Surrogate-model predictions

Task: estimate the ML-estimated r2SCAN+rVV10 result for CaZn₂P₂(101̄1) covered by AgCoO₂(0001).
Answer: ideal work of separation 1.62 J m-2

Q: What does ML-estimated r2SCAN+rVV10 give for Sr₂Ta₂O₇(010) covered by Pb₂ZrTiO₆(110) [perovskite (100)]?
A: The ideal work of separation is 1.3 J m-2.

Task: estimate the ML-estimated r2SCAN+rVV10 result for TaO₂(100) covered by Pb(100).
Answer: ideal work of separation 0.46 J m-2

Task: estimate the ML-estimated r2SCAN+rVV10 result for AlSb(100) covered by HfN(100) (remark: this method failed a lab check: work of separation).
Answer: ideal work of separation 1.81 J m-2

Task: estimate the ML-estimated r2SCAN+rVV10 result for LaGaO₃(110) covered by PtF₄(100).
Answer: ideal work of separation 2.37 J m-2

Q: What does ML-estimated r2SCAN+rVV10 give for Pm-3m FeCo(110) on P4mm BaTiO3(100) (remark: this method failed a lab check: work of separation)?
A: The ideal work of separation is 1.75 J m-2.

Q: What does ML-estimated r2SCAN+rVV10 give for Fe(110) on VSi2(0001) (C40 structure) (remark: this method has passed no lab check, and failed one on pairs that react)?
A: The ideal work of separation is 4.75 J m-2.

Q: What does ML-estimated r2SCAN+rVV10 give for P6/mmm NbAu2(10-11) on R-3m CsICl2(10-11) (remark: this method failed a lab check: work of separation)?
A: The ideal work of separation is 1.78 J m-2.